# Values estimated by a neural network for real and hypothetical materials (not simulated directly)

Ti9HfN6O2 [P4332], Hf–Ti exchange defect, charge: 0
functional: ML-r2SCAN meta-GGA
defect formation energy E_form of a closely spaced antisite pair: -0.1 eV

Ni2GeMn [Pmn21], Ge–Mn exchange defect, charge: 0
functional: ML-r2SCAN meta-GGA
defect formation energy E_form of a closely spaced antisite pair: 1.0 eV

Nb4SrO11 [P6322], Nb–Sr exchange defect, charge: 0
functional: ML-r2SCAN meta-GGA
defect formation energy E_form of a closely spaced antisite pair: 3.7 eV

GaSb [F-43m], Ga–Sb exchange defect, charge: 0
functional: ML-r2SCAN+rVV10
defect formation energy E_form of a closely spaced antisite pair: 1.4 eV

Zr2ThHo2Po6 [P1], Po–Zr exchange defect, charge: 0
functional: ML-r2SCAN meta-GGA
defect formation energy E_form of a closely spaced antisite pair: 3.1 eV

Cu2Ti [Cmcm], Cu–Ti exchange defect, charge: 0
functional: ML-r2SCAN meta-GGA
defect formation energy E_form of a closely spaced antisite pair: 1.4 eV

PdRh2Ba6 [P-31m], Rh–Ba exchange defect, charge: 0
functional: ML-r2SCAN meta-GGA
defect formation energy E_form of a closely spaced antisite pair: 3.8 eV

CoMn [Pm-3m], Co–Mn exchange defect, charge: 0
functional: ML-r2SCAN meta-GGA
defect formation energy E_form of a closely spaced antisite pair: 0.5 eV

Er2NiAs2 [P63/mmc], Ni and As on each other's sites, charge: 0
functional: ML-r2SCAN meta-GGA
defect formation energy E_form of a closely spaced antisite pair: 3.2 eV

WNbZrN5 [P21], W–Nb exchange defect, charge: 0
functional: ML-r2SCAN meta-GGA
defect formation energy E_form of a closely spaced antisite pair: 0.2 eV

orthorhombic W3Fe2O12, Fe–W exchange defect, charge: 0
functional: ML-r2SCAN meta-GGA
defect formation energy E_form of a closely spaced antisite pair: 3.6 eV

Pd34Ga2Hf7Y3 [P4/mmm], Pd–Y exchange defect, charge: 0
functional: ML-r2SCAN meta-GGA
defect formation energy E_form of a closely spaced antisite pair: 2.1 eV

Np2Mg3O8 [Cmce], Mg–Np exchange defect, charge: 0
functional: ML-r2SCAN meta-GGA
defect formation energy E_form of a closely spaced antisite pair: 2.2 eV

PbSn3Te4 [Cmmm], Pb and Te on each other's sites, charge: 0
functional: ML-r2SCAN meta-GGA
defect formation energy E_form of a closely spaced antisite pair: 1.4 eV

Ti2Sc6Ba3O8 [Pmmn], Ti–Ba exchange defect, charge: 0
functional: ML-r2SCAN meta-GGA
defect formation energy E_form of a closely spaced antisite pair: 3.9 eV

InZnY [Pnma], Zn–In exchange defect, charge: 0
functional: ML-r2SCAN meta-GGA
defect formation energy E_form of a closely spaced antisite pair: 0.4 eV